Approximate values: calculated results with some random noise added.

The approximate r2SCAN+rVV10 functional places the W_sep for R-3m Bi(0001) on P-3m1 Ta2C(0001) at 2.54 J/m^2.
Property: Schottky barrier height for electrons; system: the VB/O-terminated diamond(001) contact (remark: this method failed its lab check); approximate r2SCAN with HSE06 band edges value: 3.03 eV.
Evaluating the VBO (Ge relative to Si) for the interface of Ge on Si(001) with approximate DFT-HSE06 gives 0.9 eV.
Density functional theory with approximate DFT-r2SCAN puts the E(Ge site, 1st atomic layer of Si0.5Ge0.5) − E(main interface site) for Si0.5Ge0.5 on Ge(001) with a substitutional Te impurity (Ge or Si site) at the interface (1.55 x 10^14 cm^-2) (remark: the alloy is an ordered stand-in) at about 0.02 eV.
Evaluating the ΔE relative to the closest pair (lowest found, q = -2, d = 3.81 Å) for the N–N complex (N_{O}–N_{O}) in alpha-tin(II) oxide with approximate DFT-r2SCAN gives -0.02 eV.
For the vacancy–vacancy complex (V_{N}–V_{Al}) in w-aluminium nitride (remark: v_Al can rearrange into a lower defect), approximate DFT-HSE06 gives the binding energy (neutral defects, > 0 is attractive) as 5.38 eV.
The migration barrier in all three dimensions obtained with approximate DFT-HSE06 for interstitial Na (Na_{i}) diffusion in cubic gallium monophosphide (GaP) (F-43m, #216, zinc-blende, +1 charge state) is 1.17 eV.
For the Al–vacancy pair moving on the Cd sublattice in cubic cadmium(II) telluride (CdTe) (F-43m, #216, zinc-blende, -1 charge state), we find the approximate DFT-r2SCAN migration barrier in all three dimensions to be about 2.1 eV.
Here the (−3/−4) level's depth below the conduction band minimum for the Mg–C complex (Mg_{Si}–C_{O}) in alpha-quartz silicon(IV) oxide (remark: C_O–Mg_Si(-3) may not be converged; C_O–Mg_Si(-4) may not be converged) is given by approximate DFT-HSE06 as about 0.07 eV.
At the approximate DFT-HSE06 level, the binding energy (neutral defects, > 0 is attractive) for the F–Si complex (F_{i}–Si_{Hf}) in monoclinic hafnium(IV) oxide (P21/c, #14) (remark: the host may rearrange around Si_Hf–F_i(0); Si_Hf–F_i can rearrange into a lower defect; the host may rearrange around F_i(0); F_i can rearrange into a lower defect) is 1.10 eV.
